BeSiN2 (space group Pnnm) | ML-r2SCAN+rVV10 | G 183 GPa
Al3B3P2N2O8 (space group P-1) | ML-DFT-r2SCAN | G 52 GPa
Rh2Ca2Si3 (space group Cmcm) | ML-DFT-r2SCAN | G 63 GPa
BaGeTe2 (space group P-1) | ML-DFT-r2SCAN | G 11 GPa
Zn3Hg12Te3Pb4S14 (space group P2/m) | ML-r2SCAN+rVV10 | G 15 GPa
PuC (space group P6_3/mmc) | ML-DFT-r2SCAN | G 60 GPa
Rh3AlV2 (space group Cmmm) | ML-DFT-r2SCAN | G 104 GPa
Rh3La2Y (space group P4/mmm) | ML-DFT-r2SCAN | G 23 GPa